# Learned estimates of DFT results for known or invented materials

With ML-HSE06, we obtain for the point defect Vac(S) in S₆Se₂V₅ [C2/m] (remark: further charges may be stable) a (0/1−) thermodynamic transition level above the valence band edge of 0.72 eV.
Calculations on Al₂H₂₀Sr₄Zn₃ [Pmn2₁] with ML-r2SCAN yield a conduction-band effective mass of 0.91 m_e.
With ML-r2SCAN, we obtain for AgAu₅Cu₂ [I4/mmm] a predicted Eg of 0.00 eV.
Calculations on Ga migration by the vacancy mechanism in Ga4As3P [P-43m] (charge: 3, path: the easiest) with ML-r2SCAN on a learned potential's paths yield a migration energy of 1.98 eV.
With ML-r2SCAN+rVV10 with HSE06 band edges, we obtain for LaScO₃ (100) grown on CsPbF₃ (100) a barrier height for holes going from LaScO₃ to CsPbF₃ of -1.14 eV.
With ML-r2SCAN, we obtain for Al₂Ga₂LaY [C2/m] a predicted Eg of 0.00 eV.
Calculations on InAs0.0625P0.9375/In0.4375Ga0.5625As0.75Sb0.25 on GaSb(110) with ML-HSE06 with spin–orbit coupling (remark: this method failed a lab check) yield a barrier height for holes going from InAs₀.₀₆₂₅P₀.₉₃₇₅ to In₀.₄₃₇₅Ga₀.₅₆₂₅As₀.₇₅Sb₀.₂₅ of -0.54 eV.
With ML-r2SCAN+rVV10, we obtain for GeH₁₈N₁₀O₉ [C2/c] a conduction-band effective mass of 7.3 m_e.
With ML-HSE06, we obtain for La6Sc4Mn2Ni3O20 [I4/mmm] a predicted Eg of 2.75 eV.
Calculations on Na-doped Rh at 450 K with ML-r2SCAN yield a free energy change per solute atom on segregation from the bulk to grain boundaries of -0.79 eV.
Calculations on amorphous 57.1ZnO-22.1Ta₂O₅-20.7La₂O₃ (mol%) with ML-r2SCAN+rVV10 (remark: a learned potential made the glass) yield a mass density ρm of 6.89 g/cm3.
With ML-r2SCAN+rVV10, we obtain for a (0 1 1) slab of As₂Cd₂Mg [Ibca] an ionization potential of 4.50 eV.
Calculations on amorphous Ti63Sc19B18 at 2.314 g/cm³ with ML-r2SCAN+rVV10 (remark: a learned potential made the glass) yield a formation energy per atom of 0.04 eV/atom.
With ML-r2SCAN, we obtain for In₆KRh₄ [P-62m] a formation enthalpy of -0.33 eV/atom.
Calculations on Au₂Ba₂TaZr [Immm] with ML-r2SCAN yield an electron-phonon resistivity at 300 K of 71 μΩ-cm.
With ML-r2SCAN+rVV10, we obtain for a (1 1 0) slab of NbP₂Te₂ [C2/c] a specific surface energy of 0.26 J m-2.